Approximate values from a learned model for known or invented materials (not first-principles results).

## CuHS2 in I-42d
ML-DFT-r2SCAN results
ε∞: 8.4

## AlGeC3 in P-31m, no. 162
ML-DFT-r2SCAN results
ε∞: 7.59

## Al4Si13O32 in P1, no. 1
ML-DFT-r2SCAN results
electronic dielectric permittivity εel (r2SCAN meta-GGA): 2.25

## Rb4Na8V6O21 in P-3m1, no. 164
ML-DFT-HSE06 results
ε∞: 2.78

## GeNb2O7 in C2/c, no. 15
ML-DFT-HSE06 results
ε∞: 4.68

## PbZrO3 in R-3, no. 148
ML-DFT-r2SCAN results
electronic dielectric permittivity εel (r2SCAN meta-GGA): 4.48

## Fe2Si4O11 in P-42m, no. 111
ML-DFT-r2SCAN results
electronic dielectric permittivity εel (r2SCAN meta-GGA): 2.76

## CH2ZnO3 in R-3, no. 148
ML-DFT-HSE06 results
ε∞: 2.38

## NbO(SbO4) in P4/n
ML-DFT-r2SCAN results
ε∞: 4.35

## Sr2LuInGe2Se10 in P-1, no. 2
ML-DFT-HSE06 results
ε∞: 6.67

## Cu2ZnGeS4 in I-42m, no. 121
ML-DFT-HSE06 results
ε∞: 6.69

## KTlTi2V2O10 in Pna2_1, no. 33
ML-r2SCAN+U and HSE06 results
ε∞: 4.11

## La4Sc2O9 in P21/c
ML-DFT-HSE06 results
ε∞: 3.97

## Ga2Te2Se in I4_1md, no. 109
ML-r2SCAN and r2SCAN+rVV10 results
ε∞: 6.66

## Ba2Sr4Te9 in Imm2, no. 44
ML-DFT-HSE06 results
ε∞: 7.24

## KLiRhF6 in P312
ML-DFT-HSE06 results
ε∞: 2.15

## MnSc7V8O32 in Cmcm, no. 63
ML-DFT-HSE06 results
ε∞: 4.07

## GaAlF6 in R-3
ML-DFT-HSE06 results
ε∞: 2.02

## Ga2O2(CN2) in P-3m1
ML-DFT-r2SCAN results
electronic dielectric permittivity εel (r2SCAN meta-GGA): 3.54

## BaMo2O2(Si2O7)2 in P-1, no. 2
ML-DFT-HSE06 results
ε∞: 2.88

## Hg2TeI2 in Pbcn
ML-DFT-r2SCAN results
electronic dielectric permittivity εel (r2SCAN meta-GGA): 6.73

## NaNi(SO4)F in C2/c, no. 15
ML-r2SCAN+U and HSE06 results
ε∞: 2.52

## Zn2VIO7 in Pc
ML-DFT-r2SCAN results
ε∞: 4.28

## La3PO3 in C2/m, no. 12
ML-DFT-r2SCAN results
ε∞: 6.71

## RbAl(SO4)2 in P-3, no. 147
ML-DFT-HSE06 results
ε∞: 2.32

## BaZn4O5 in C2/m, no. 12
ML-DFT-r2SCAN results
electronic dielectric permittivity εel (r2SCAN meta-GGA): 4.39

## MoW2Se2S2O2 in P1, no. 1
ML-r2SCAN and r2SCAN+rVV10 results
ε∞: 10.2

## La3Y2Cu5O10 in P4mm, no. 99
ML-DFT-r2SCAN results
electronic dielectric permittivity εel (r2SCAN meta-GGA): 5.22

## LiMg(SO4)F in C2/c, no. 15
ML-DFT-HSE06 results
ε∞: 2.26

## Al11B3TeO24 in P-1
ML-r2SCANh results
ε∞: 3.04

## Ca9Mg3BeZn3Te16 in Pm, no. 6
ML-HSEsol results
ε∞: 6.15

## Sr2ScAlTe5 in Cmc2_1, no. 36
ML-DFT-r2SCAN results
electronic dielectric permittivity εel (r2SCAN meta-GGA): 7.40